Output of a DFT surrogate for possibly hypothetical materials.

Q: What does ML-r2SCAN give for Ag2Zn2AlScO6 [Pban] (remark: without LO-TO splitting)?
A: The top zone-centre optical mode is 717 cm^-1.

Q: What does ML-r2SCAN+rVV10 give for ordered Mg0.125Zn0.875Se [F-43m] (remark: without LO-TO splitting)?
A: The top zone-centre optical mode is 301 cm^-1.

Q: What does ML-r2SCAN give for PtAgC2N2 [Pa-3] (remark: without LO-TO splitting)?
A: The top zone-centre optical mode is 2158 cm^-1.

Task: estimate the ML-HSE06 result for Sr2BSi3O5N3 [R3] (remark: without LO-TO splitting).
Answer: top zone-centre optical mode 1285 cm^-1

Q: What does ML-r2SCAN+U give for VMg30CaO32 [P4/mmm] (remark: without LO-TO splitting)?
A: The top zone-centre optical mode is 654 cm^-1.

Q: What does ML-r2SCAN+rVV10 give for In7Tl6KS14 [P21] (remark: without LO-TO splitting)?
A: The top zone-centre optical mode is 336 cm^-1.

Q: What does ML-HSE06 give for CuCa2TeO6 [C2/m] (remark: without LO-TO splitting)?
A: The top zone-centre optical mode is 742 cm^-1.

Task: estimate the ML-PBE0 result for Mo2MgO4 [Pnma] (remark: without LO-TO splitting).
Answer: top zone-centre optical mode 726 cm^-1

Task: estimate the ML-r2SCAN result for Ru2AlSr6O12 [C2/m] (remark: without LO-TO splitting).
Answer: top zone-centre optical mode 788 cm^-1

Task: estimate the ML-r2SCAN+rVV10 result for Sr2S3 [P21/m] (remark: without LO-TO splitting).
Answer: top zone-centre optical mode 439 cm^-1

Q: What does ML-r2SCAN give for ScGd3O6 [R-3] (remark: without LO-TO splitting)?
A: The top zone-centre optical mode is 613 cm^-1.

Q: What does ML-r2SCAN+U give for Nb2MnO6 [P21/c] (remark: without LO-TO splitting)?
A: The top zone-centre optical mode is 855 cm^-1.

Task: estimate the ML-r2SCAN+U result for Cu3MnV4O14 [Pmmn] (remark: without LO-TO splitting).
Answer: top zone-centre optical mode 959 cm^-1

Task: estimate the ML-r2SCAN result for Bi2LuO4Cl [P4/mmm] (remark: without LO-TO splitting).
Answer: top zone-centre optical mode 552 cm^-1

Task: estimate the ML-r2SCAN result for BiYCaSrO6 [P21] (remark: without LO-TO splitting).
Answer: top zone-centre optical mode 662 cm^-1

Q: What does ML-r2SCAN give for SnBeN2 [P21] (remark: without LO-TO splitting)?
A: The top zone-centre optical mode is 822 cm^-1.